# ML estimates for materials that may not exist (not first-principles results)

formula & functional & electron barrier height [eV] \\
\hline
cerium (001)–tin monoxide (001) interface & ML-r2SCAN+rVV10 with HSE06 band edges & -0.3 \\
platinum (111)–rutile-structured titanium dioxide (110) interface & ML-r2SCAN+rVV10 with HSE06 band edges & 0.7 \\